| Compound | Space group | Theory | Remark | Result |
|---|---|---|---|---|
| (100)-oriented Mg2Al10NiRh surface | No. 123 | ML-r²SCAN | - | workfunction 4.19 eV |
| InGeTe3 | No. 148 | ML-r²SCAN | - | high-frequency dielectric constant ε_∞ (r2SCAN) 11.6 |
| crystalline TaZrC2 on amorphous HfSiO4 with 7 O/nm² between them | - | ML-r²SCAN | a learned potential made the glass; this method failed a lab check | EWF 4.05 eV |
| Os(10-11)/Ag2SO4(001) Schottky contact | - | ML-r2SCAN+rVV10 with HSE06 band edges | this method failed a lab check | n-type barrier height 1.38 eV |